{"formula": "Ba2Rh2Au3", "sg": "C2/m", "xc": "ML-r2SCAN", "absorptive part ε2 of the interband dielectric function averaged from 800 to 2500 nm": 28}